Crystal; Symmetry; Case; Theory; Result
CdAg2SiS4(230); Pc, #7; -; ML-RPBE; adsorption energy of N by RPBE 2.20 eV
Mg2Ag5Al3; C2/m; (401) surface; ML-RPBE; adsorption energy of C by RPBE 3.29 eV
CsNb3O6; P-43m; (100) surface; ML-RPBE; adsorption energy of H by RPBE -0.18 eV
Al4Ti5TaSi3(010); Imm2, #44; -; an ML model of the study of adsorption in HSE06 (starting from r2SCAN's structures); adsorption energy of H by HSE06 -0.81 eV
PdGeAs2(102); Pmc2_1, #26; -; ML-RPBE; adsorption energy of O by RPBE 0.80 eV
GaFe3Sc2(0001); R-3m, #166; -; an ML model of the study of adsorption in HSE06+D4 (starting from r2SCAN's structures); adsorption energy of OH by HSE06+D4 -1.79 eV
SnCu2BaGe(100); P4/nmm, #129; -; ML-RPBE; adsorption energy of Cl by RPBE -1.79 eV
Mn23Dy6(311); Fm-3m, #225; -; an ML model of the study of adsorption in HSE06+D4 (starting from r2SCAN+rVV10's structures); adsorption energy of CO by HSE06+D4 -2.97 eV
Pt4B3; C2/c; (11-1) surface; ML-BEEF-vdW, on RPBE's structures; adsorption energy of CH3 by BEEF-vdW 0.21 eV
BaGa2ZrO6; P-1; (001) surface; ML-RPBE; adsorption energy of H by RPBE 1.67 eV
Zr3AlN2(10-10); P6_3/mmc, #194; -; an ML model of the study of adsorption in HSE06+D4 (starting from r2SCAN's structures); adsorption energy of CO by HSE06+D4 -2.02 eV
Ni4In; I4/m; (211) surface; ML-RPBE; adsorption energy of O by RPBE 0.21 eV
SrC18; P-62m; (10-10) surface; ML-RPBE; adsorption energy of H by RPBE -0.91 eV
HgAgRb2(10-1); P2_1/m, #11; -; ML-r2SCAN; adsorption energy of O by r2SCAN 0.04 eV
OsEr3(201); Pnma, #62; -; ML-r2SCAN; adsorption energy of CO by r2SCAN -2.86 eV
Ta2CSe(0001); P-3m1, #164; -; an ML model of the study of adsorption in HSE06+D4 (starting from r2SCAN's structures); adsorption energy of F by HSE06+D4 1.46 eV
AuNi2Y7Sr2Se10(10-1); P2_1/m, #11; -; ML-BEEF-vdW, on RPBE's structures; adsorption energy of H by BEEF-vdW -0.28 eV
MnTbRbS3(130); Cmcm, #63; -; ML-RPBE; adsorption energy of O by RPBE 0.92 eV
Zr4PN3; R-3m; (01-18) surface; ML-RPBE; adsorption energy of S by RPBE -1.66 eV
GaZn4Au3(110); P4/mmm, #123; -; ML-r2SCAN; adsorption energy of O by r2SCAN 0.13 eV
Mg4GeN4(20-1); C2, #5; -; an ML model of the study of adsorption in HSE06+D4 (starting from r2SCAN's structures); adsorption energy of CO by HSE06+D4 -1.42 eV
ScB2Al4; I4/mmm; (101) surface; ML-r2SCAN; adsorption energy of H by r2SCAN -0.68 eV
AlGaPtRu(210); F-43m, #216; -; ML-r2SCAN; adsorption energy of OH by r2SCAN -0.87 eV
In3Al2La5Sb2(001); I4/mmm, #139; -; ML-RPBE; adsorption energy of N by RPBE -0.11 eV